## RhTe2/ML MoSSe (S side down)
ML-r2SCAN+rVV10 results
unrelaxed work of separation: 0.32 J/m²

## K3VO3S [P21/m, no. 11], N-for-S substitution, in the growth regime where the defect forms most readily
ML-r2SCAN with HSE06 band edges results
remark: further charges may be stable
formation energy with Fermi level in mid gap: 2.56 eV

## β-In0.25Ga1.75O3/β-Al1.25In0.5Ga0.25O3 on β-Al0.75Ga1.25O3(−201)
an ML model of a dielectric-dependent hybrid with spin–orbit coupling results
remark: this method failed a lab check
electron barrier from the first layer into the second: 0.64 eV

## RuAl(100)/AlN(10-10) interface, lattice match 2
ML-r2SCAN+rVV10 with HSE06 band edges results
remark: this method failed a lab check
electron barrier: 3.07 eV

## LaGaAs2 [Cmc21, no. 36]
ML-r2SCAN+rVV10 results
static permittivity: 24.6

## double perovskite Ba2InTaO6, N-for-O substitution
ML-DD-RSH-CAM results
remark: further charges may be stable
transition level above valence band (0/-1): 2.86 eV

## amorphous Sb40P41As19
ML-r2SCAN+rVV10 results
remark: a learned potential made the glass
formation energy: 0.14 eV/atom

## Mg6PtZr5S18 [R-3m]
ML-r²SCAN results
estimated band gap: 1.17 eV

## Si(001) with a V3Sn overlayer, with segregated Sb
ML-r2SCAN with HSE06 band edges results
remark: this method failed a lab check
electron barrier: 0.38 eV

## Ba2MnBi6 [P-3m1, no. 164]
ML-r2SCAN+rVV10 results
shear modulus: 12.2 GPa

## MgFe3Ti4O12 [Im-3]
ML-HSE results
electronic permittivity: 5.92

## WNb3 [Cm, no. 8]
ML-r²SCAN results
shear modulus: 44.8 GPa

## LiAgGa2O4 [P-3m1, no. 164]
ML-r²SCAN results
shear modulus: 57 GPa

## H-terminated diamond(111) with an Er5Ga3 overlayer
ML-r2SCAN with HSE06 band edges results
remark: this method failed a lab check; 4f levels left out
electron barrier: 3.75 eV

## KTa0.5Nb0.5O3/PbZrO3 heterojunction, (001) orientation, at the in-plane lattice constant of BaSn0.5Ge0.5O3
an ML model of a dielectric-dependent hybrid with spin–orbit coupling results
remark: this method failed a lab check
hole barrier from the first layer into the second: -0.79 eV

## InAs(110) with a LaTe overlayer
ML-r2SCAN with HSE06 band edges results
remark: this method failed a lab check
electron barrier: -0.49 eV

## glassy Sn-Al-La-O-N (cation ratio Sn:Al:La = 83:11:6, N/(N+O) = 0.33)
ML-r2SCAN+rVV10 results
remark: a learned potential made the glass
formation energy: -1.43 eV/atom

## B13H16C13S2N2 [C2/m], H vacancy, in the growth that favours it most
ML-r2SCAN with HSE06 band edges results
remark: further charges may be stable
formation energy with Fermi level in mid gap: 1.62 eV

## monolayer MoSe2 on IrTe2
ML-r2SCAN+rVV10 results
unrelaxed work of separation: 0.32 J/m²

## Cd6Se5S [C2/m, no. 12], Li-for-Cd substitution
ML-DD-RSH-CAM results
remark: further charges may be stable
transition level above valence band (0/-1): 0.00 eV

## MgZnBe4N4 [C2/m, no. 12], Cu-for-Mg substitution
ML-HSE results
remark: further charges may be stable
transition level above valence band (0/-1): 1.84 eV

## CsMo3Br3I4 [P-31c]
ML-r2SCAN+U+rVV10 results
shear modulus: 5.6 GPa

## bilayer AgBiGa2Se6 (space group 148)
ML-r2SCAN+rVV10 results
remark: this method failed a lab check
work of separation: 0.325 J/m²

## Sr2ZnO3 [P-3m1], F on O's site, in the growth that favours it most
ML-r2SCAN with HSE06 band edges results
remark: further charges may be stable
formation energy with Fermi level in mid gap: -0.26 eV

## Na3LaBi2Se6 [C2/m, no. 12]
ML-r2SCAN+rVV10 results
energy of formation: -1.25 eV per atom

## BaSnGe [P63/mmc]
ML-r²SCAN results
estimated band gap: 0.00 eV

## Mn9SiNi7Ru [P4/mmm, no. 123]
ML-GGA-PBEsol results
energy of formation: -0.04 eV per atom

## MnInF5 [Pbam, no. 55]
ML-r2SCAN+U and HSE06 results
static permittivity: 7.6

## SiC(110) (F-43m)/CaMoO4(001) heterojunction
ML-r2SCAN+rVV10 with HSE06 band edges results
valence offset (film less substrate): 2.90 eV

## Mg5NiCu [P4/mmm, no. 123]
ML-r²SCAN results
energy of formation: 0.00 eV per atom

## Cs3KBr4 [Cmmm], Cs vacancy
ML-r2SCAN+rVV10 with HSE06 band edges results
remark: further charges may be stable
transition level above valence band (0/-1): 1.58 eV

## Cs3TcH8 [I-42m, no. 121]
ML-r²SCAN results
electronic permittivity by r2SCAN: 3.15